Machine-learning estimates, not calculations

Formula  Theory  Remark  Interfacial work of separation [J/m²]
Ho2O2Se(01-11) (P-3m1) with a Ba3GeO(010) (Pnma) overlayer  ML-estimated r²SCAN+rVV10  -  1.09
Ag4SiO4(101) (P42/n) with a PdHg(101) (P4/mmm) overlayer  ML-estimated r²SCAN+rVV10  this method failed a lab check: work of separation  1.41
Pd(111)–scheelite-type HfGeO4(112) interface  ML-estimated r²SCAN+rVV10  this method failed a lab check: a work of adhesion's change between two substrates  1.6
KTaO3(110) (Pm-3m) with a Cu3NbSe4(110) (P-43m) overlayer  ML-estimated r²SCAN+rVV10  -  0.91
NaN3(01-12) (R-3m) with a Gd3GaO6(110) (Cmc21) overlayer  ML-estimated r²SCAN+rVV10  -  0.95
I4/mcm Nb5Ge3(110) on Pbcn W2C(010)  ML-estimated r²SCAN+rVV10  -  5.1
P63/mmc MgMoN2(0001) on C2/c CaGa4O7(110)  ML-estimated r²SCAN+rVV10  -  2.25
Pm-3m NbRh3(110) on R-3m NaErS2(10-14)  ML-estimated r²SCAN+rVV10  this method failed a lab check: work of separation  1.78
P6/mmm YCu5(10-10) on R-3m Ge4As2Te7(0001)  ML-estimated r²SCAN+rVV10  this method failed a lab check: work of separation  1.57
ZnGeN2(010) (Pna21) with a TbHg(110) (Pm-3m) overlayer  ML-estimated r²SCAN+rVV10  this method failed a lab check: work of separation  2.48
CaSe(100) (Fm-3m) with a BaMg2P2(10-11) (P-3m1) overlayer  ML-estimated r²SCAN+rVV10  -  0.79
Cr(110)–FeB-type ZrSi(111) interface  ML-estimated r²SCAN+rVV10  this method has passed no lab check, and failed one on pairs that react  3.43
Fm-3m SrO(100) on C2/c SrSiO3(100)  ML-estimated r²SCAN+rVV10  -  0.67
SrMg(111) (Pm-3m) with a Pd3Sn(111) (Pm-3m) overlayer  ML-estimated r²SCAN+rVV10  -  2.37
Hf(0001) on ZrN(110) (rock salt structure)  ML-estimated r²SCAN+rVV10  this method has passed no lab check, and failed one on pairs that react  3.64
TlInSe2(110) (I4/mcm) with a LaCd(110) (Pm-3m) overlayer  ML-estimated r²SCAN+rVV10  this method failed a lab check: work of separation  1.86
LaSb(100) (Fm-3m) with a Cr3Si(111) (Pm-3n) overlayer  ML-estimated r²SCAN+rVV10  -  2.35
NdOCl(001) (P4/nmm) with a Pt3Ge(101) (I4/mcm) overlayer  ML-estimated r²SCAN+rVV10  this method failed a lab check: work of separation  0.5
K2Te(110) (Fm-3m) with an As2S3(010) (P21/c) overlayer  ML-estimated r²SCAN+rVV10  -  0.35
GaP(110) (F-43m) with an YMg(110) (Pm-3m) overlayer  ML-estimated r²SCAN+rVV10  this method failed a lab check: work of separation  2.48
CdCl2(0001) (R-3m) with a Cr2AlC(0001) (P63/mmc) overlayer  ML-estimated r²SCAN+rVV10  this method failed a lab check: work of separation  0.68
BaSnF6(11-20) (R-3) with a CoSi(100) (P213) overlayer  ML-estimated r²SCAN+rVV10  this method failed a lab check: work of separation  0.37
NbAs2(10-1) (C2/m) with a TaN(11-20) (P-6m2) overlayer  ML-estimated r²SCAN+rVV10  -  2.14
OsSb2(010) (Pnnm) with a PtIn2(110) (Fm-3m) overlayer  ML-estimated r²SCAN+rVV10  this method failed a lab check: work of separation  1.45
Ba(110) on V-ended V3Si(111) (A15 structure)  ML-estimated r²SCAN+rVV10  this method has passed no lab check, and failed one on pairs that react  1.75
GaSb(110) (F-43m) with a W5Si3(110) (I4/mcm) overlayer  ML-estimated r²SCAN+rVV10  this method failed a lab check: work of separation  2.27
YTaO4(001) (P2/c) with a ZnS(100) (F-43m) overlayer  ML-estimated r²SCAN+rVV10  -  1.16
AlSb(111)A (F-43m) with a NbGe2(0001) (P6222) overlayer  ML-estimated r²SCAN+rVV10  this method failed a lab check: work of separation  1.51
Ca2ZnN2(001) (I4/mmm) with a Nb3B4(001) (Immm) overlayer  ML-estimated r²SCAN+rVV10  this method failed a lab check: work of separation  1.58
TiO(201) (C2/m) with a CoAl(110) (Pm-3m) overlayer  ML-estimated r²SCAN+rVV10  -  2.74
Ag2BaSnS4(100) (I222) with a RbHoS2(0001) (R-3m) overlayer  ML-estimated r²SCAN+rVV10  -  0.26
HfZrO4(102) (P21) [ferroelectric hafnia (210)] with a B6P(01-12) (R-3m) overlayer  ML-estimated r²SCAN+rVV10  -  2.17